{"formula": "β-AlGa₀.₇₅In₀.₂₅O₃/β-Ga₁.₅In₀.₅O₃ interface on a (001) β-In₀.₂₅Ga₁.₇₅O₃ substrate", "xc": "an ML model of a dielectric-dependent hybrid+SOC", "remark": "this method failed a lab check", "CBO (second layer relative to the first layer) [eV]": -0.78}
{"formula": "GdAlO₂(O₂)", "sg": "Cm", "case": "for T = 300 K", "xc": "ML-r²SCAN", "lattice contribution to thermal conductivity in the isotopically pure limit [W m-1 K-1]": 11.4}
{"formula": "BaZn3S4", "sg": "Pmma", "case": "(100) surface", "xc": "ML-r2SCAN+rVV10", "VBM depth below vacuum [eV]": 5.22}
{"formula": "single-layer PdSe₂ supported on TiN(100)", "xc": "ML-r2SCAN+rVV10", "energy per unit area to separate the interface into unrelaxed slabs [J/m²]": 1.42}
{"formula": "Tl3Sc2PuS6", "sg": "C2/m", "case": "Pu migration by the vacancy mechanism, charge: 1, path: the easiest", "xc": "ML-HSE06 on a learned potential's paths", "migration barrier Em [eV]": 2.02}
{"formula": "YTi31C32", "sg": "Pm-3m", "xc": "ML-r²SCAN", "shear modulus G [GPa]": 185}
{"formula": "LiTaO₃(112̄0) with a Ti(0001) overlayer", "xc": "ML-r2SCAN+rVV10", "remark": "this method failed a lab check", "interfacial cleavage energy [J/m²]": 3.07}
{"formula": "KYbTe₂(0001)", "sg": "R3̄m", "xc": "ML-r2SCAN+rVV10", "workfunction [eV]": 1.97}
{"formula": "Ti₂Ge(100)", "sg": "I4/mcm", "xc": "ML-PBEsol", "γ_surf [J/m²]": 2.35}
{"formula": "Cs₄Mg₃Be₃Te₈(123)", "sg": "I222", "xc": "ML-r2SCAN+rVV10", "γ_surf [J/m²]": 0.34}
{"formula": "a-Pb₀.₇₆Al₀.₂Si₀.₀₄O₁.₁₄", "xc": "ML-r2SCAN+rVV10", "remark": "a learned potential made the glass", "per-atom formation energy [eV/atom]": -1.74}
{"formula": "Ta2NbW3", "sg": "P63mc", "case": "(20-21) surface", "xc": "ML-r2SCAN+rVV10", "workfunction [eV]": 4.24}